ML estimates

[ML-hybrid DFT (HSE06)] Rb2KMnO4 in P21/m, (100) surface, from the bulk band edges: ionisation energy = 4.25 eV
[ML-HSE06 + spin-orbit coupling] In0.375Ga0.625As/Al0.125Ga0.875As0.5625Sb0.4375 on InP(001) (remark: this method failed a lab check): conduction band offset of the second layer with respect to the first layer = 0.51 eV
[ML-RPBE] FeY3(001) surface in Pnma, no. 62: energy of hydrogen adsorption with the revised Perdew–Burke–Ernzerhof (RPBE) functional = -0.88 eV
[ML-r2SCAN+rVV10 with HSE06 band edges] PtGeSe(010) [Pca2_1] on top of Cu2GeSe3(010) [Cc]: valence band offset of the film with respect to the substrate = -0.26 eV